Estimated by a model fitted to DFT

| Compound | Method | Remark | Result |
|---|---|---|---|
| L12 Ni$_{3}$Si(100) covered by cubic Ca(111) | estimated r2SCAN+rVV10 | - | interface separation energy 2.8 J/m² |
| trigonal SrMg$_{2}$As$_{2}$(0001) covered by cubic YPt$_{3}$(111) | estimated r2SCAN+rVV10 | this method failed a lab check: work of separation | interface separation energy 1.7 J/m² |
| cubic Ni$_{3}$Ge(100) covered by hexagonal NiSb(10$\bar{1}$0) | estimated r2SCAN+rVV10 | - | interface separation energy 3 J/m² |
| cubic NaF(100) covered by cubic Ni$_{3}$Ge(100) | estimated r2SCAN+rVV10 | this method failed a lab check: work of separation | interface separation energy 0.5 J/m² |
| tetragonal CdSnAs$_{2}$(101) covered by tetragonal KAlF$_{4}$(102) | estimated r2SCAN+rVV10 | - | interface separation energy 0.3 J/m² |
| cubic AlAs(111)A covered by rhombohedral La$_{2}$GeI$_{2}$(0001) | estimated r2SCAN+rVV10 | - | interface separation energy 0.2 J/m² |
| rutile-type CoF$_{2}$(101) covered by hexagonal SrIn$_{2}$P$_{2}$(0001) | estimated r2SCAN+rVV10 | - | interface separation energy 1 J/m² |
| cubic MgAg(100) covered by monoclinic Cu$_{6}$Sn$_{5}$(110) | estimated r2SCAN+rVV10 | - | interface separation energy 2 J/m² |
| tetragonal LaOF(100) covered by orthorhombic BaZnOS(010) | estimated r2SCAN+rVV10 | - | interface separation energy 0.5 J/m² |
| Hf(0001) deposited on Sr-terminated orthorhombic perovskite-structured SrHfO$_{3}$(101) | estimated r2SCAN+rVV10 | this method failed a lab check: a work of adhesion's change between two substrates | work of interfacial separation per unit area 1.4 J/m² |
| FeB-type ZrGe(001) covered by orthorhombic PdGe(011) | estimated r2SCAN+rVV10 | - | interface separation energy 1.9 J/m² |
| trigonal CaMg$_{2}$N$_{2}$(0001) covered by hexagonal Nb$_{3}$S$_{4}$(10$\bar{1}$0) | estimated r2SCAN+rVV10 | this method failed a lab check: work of separation | interface separation energy 1.7 J/m² |
| tetragonal Pd$_{4}$S(100) covered by tetragonal MoO$_{2}$(101) | estimated r2SCAN+rVV10 | - | interface separation energy 2.3 J/m² |
| cubic YbHg(111) covered by hexagonal BaAg$_{5}$(0001) | estimated r2SCAN+rVV10 | - | interface separation energy 1.7 J/m² |
| R-3m Y2C(10-14) on P21 HfZrO4(001) [ferroelectric hafnia (100)] | estimated r2SCAN+rVV10 | this method failed a lab check: work of separation | interface separation energy 2.5 J/m² |
| tetragonal BiOCl(001) covered by tetragonal SrMoO$_{4}$(101) | estimated r2SCAN+rVV10 | - | interface separation energy 0.3 J/m² |